Surrogate-model predictions:

We ran ML-r2SCAN+rVV10 on trigonal Zn2InAsS2 [P3m1, #156] and found that its E_form is -0.70 eV per atom.
We ran ML-r2SCAN meta-GGA on monoclinic intermetallic YMg11Ag [C2/m, #12] and found that its predicted E_gap is 0.00 eV.
When polar orthorhombic hafnia-structured ZrO2(110) with a Ce(001) overlayer is calculated with ML-r2SCAN+rVV10 with HSE06 band edges, the n-type barrier height is 1.07 eV.
We ran ML-r2SCAN meta-GGA on IrGa on ZnO(10-10) and found that its interfacial energy γ is 0.89 J/m^2.
We ran ML-r2SCANh on monoclinic Sc3Ge2SbTe8 [C2/m, #12] and found that its static dielectric constant is 50.3.
When orthorhombic KAuPuSe3 (potassium gold plutonium selenide) [Cmcm, #63] is calculated with ML-r2SCAN+rVV10, the m_h* is 1.50 m₀.
We ran ML-r2SCAN+rVV10 with HSE06 band edges on the ML WSSe (S side down)/Ag(111) interface (remark: this method failed a lab check) and found that its n-type barrier height is 0.33 eV.
We ran ML-r2SCAN meta-GGA on monoclinic Th2Fe2Ge2N [C2/m, #12] and found that its ħω_p is 1.60 eV.
We ran ML-HSE06 hybrid DFT on a Ru-for-Zr substitution (Ru_Zr) in orthorhombic CuInZrSe3 (copper indium zirconium selenide) [Cmcm, #63] (remark: further charges may be stable) and found that its E(+/0) - E_VBM is 0.01 eV.
We ran ML-r2SCAN+rVV10 on the (041) facet of orthorhombic Ru2NbO6 (ruthenium niobium oxide) [Cmmm, #65] and found that its work function is 5.49 eV.
When tetragonal KNaSb4O8 [P4mm, #99] is calculated with ML-r2SCAN meta-GGA, the predicted E_gap is 1.91 eV.
When tetragonal Zn15PtTe16 (zinc platinum telluride) [I-42m, #121] is calculated with ML-r2SCAN+rVV10, the predicted E_gap is 0.13 eV.
We ran ML-HSE06+SOC on MgS0.1875Se0.8125/Al0.0625Ga0.9375Sb on GaSb(001) (remark: this method failed a lab check) and found that its ΔE_v (MgS0.1875Se0.8125 relative to Al0.0625Ga0.9375Sb) is -2.28 eV.
We ran ML-r2SCAN+rVV10 with HSE06 band edges on the LaMg3(100) (Fm-3m)/PtS2(0001) (P-3m1) interface (remark: this method failed a lab check) and found that its n-type barrier height is 0.64 eV.
We ran ML-r2SCAN meta-GGA on the (210) facet of orthorhombic Ca2SiO4 [Pnma, #62] and found that its surface formation energy is 1.08 J/m^2.
We ran ML-r2SCAN meta-GGA on orthorhombic Th10Sc3Al5Pd18O19 [Pmma, #51] and found that its predicted E_gap is 0.00 eV.
We ran ML-r2SCAN meta-GGA on glassy GaTaMgOxNy (Ga:Ta:Mg = 43:34:23, O:N = 90:10) (remark: a learned potential made the glass) and found that its predicted gap with tail states is 3.32 eV.
When a Zr-for-Ta substitution (Zr_Ta) in triclinic Bi4Ta2O11 (bismuth tantalum oxide) [P-1, #2] (in the growth that favours it most) is calculated with ML-r2SCAN with HSE06 band edges (remark: further charges may be stable), the defect formation enthalpy with the Fermi energy at midgap is -0.25 eV.
When monoclinic LuNi(TeO3)2Cl [P2_1/c, #14] is calculated with ML-r2SCAN meta-GGA, the E_form is -1.79 eV per atom.
When orthorhombic intermetallic Ag3Zn2Al [Amm2, #38] is calculated with ML-r2SCAN meta-GGA, the K_0 is 106 GPa.
When bilayer TlSiTe3 is calculated with ML-r2SCAN+rVV10 (remark: this method failed a lab check), the work of adhesion is 0.307 J/m^2.
We ran ML-r2SCAN meta-GGA on the (10-1) facet of monoclinic MgCaZn2As3 (magnesium calcium zinc arsenide) [C2/m, #12] and found that its E_vac − E_VBM is 3.98 eV.
We ran ML-r2SCAN meta-GGA on hexagonal Mg2Ni3Si (magnesium nickel silicide) [P6_3/mmc, #194] and found that its predicted E_gap is 0.00 eV.
When rhombohedral Zn2AlCr3Se8 (zinc aluminum chromium selenide) [R-3m, #166] is calculated with ML-r2SCAN+rVV10 (remark: without LO-TO splitting), the ω_max(Γ) is 327 cm-1.
When Si on the Ra site (Si_Ra) in monoclinic RaSi(PO4)2 [C2/c, #15] (in the growth that favours it most) is calculated with ML-r2SCAN with HSE06 band edges (remark: further charges may be stable), the defect formation enthalpy with the Fermi energy at midgap is 4.21 eV.
We ran ML-r2SCAN+rVV10 with HSE06 band edges on the HoTl(110) (Pm-3m)/CoSb3(110) (Im-3) interface (remark: this method failed a lab check; 4f levels left out) and found that its n-type barrier height is 0.63 eV.
We ran ML-r2SCAN meta-GGA on the (11-22) surface of Sc3Al3FeNi9 [P-6m2] and found that its work function is 4.09 eV.
We ran ML-HSE06+SOC on Si1−xSnx (x = 0.125)/Si1−xGex (x = 0.125) on Ge(001) (remark: this method failed a lab check) and found that its ΔE_c (Si0.875Ge0.125 relative to Si0.875Sn0.125) is -0.18 eV.
We ran ML-HSE06+SOC on In0.0625Ga0.9375As0.8125Sb0.1875/In0.375Al0.5Ga0.125As on GaAs(001) (remark: this method failed a lab check) and found that its ΔE_v (In0.0625Ga0.9375As0.8125Sb0.1875 relative to In0.375Al0.5Ga0.125As) is 0.47 eV.
We ran ML-HSE06+SOC on AlAs0.125P0.75Sb0.125/Si1−xGex (x = 0.03125) on Ge(001) (remark: this method failed a lab check) and found that its ΔE_v (AlAs0.125P0.75Sb0.125 relative to Si0.96875Ge0.03125) is -0.42 eV.
We ran ML-r2SCAN meta-GGA on orthorhombic SbHo2CuSe4 [Cmcm, #63] and found that its modulus of rigidity is 28.3 GPa.
We ran ML-r2SCAN+rVV10 with HSE06 band edges on Ag on the Zn site (Ag_Zn) in monoclinic AlZn4GaAg2Te8 [Cc, #9] (in the growth that favours it most) (remark: further charges may be stable) and found that its defect formation enthalpy with the Fermi energy at midgap is -0.13 eV.